Estimated by a model fitted to DFT

crystal & symmetry & case & theory & pairing energy (energy released on pairing) for ($\mathrm{In_{Hf}}$-$\mathrm{K_{Hf}}$)[0] formed from $\mathrm{In_{Hf}}$[−] + $\mathrm{K_{Hf}}$[+] [eV] \\
\hline
monoclinic HfO2 & P21/c & In on Hf's site next to K on Hf's site & ML-HSE06 & 0.91 \\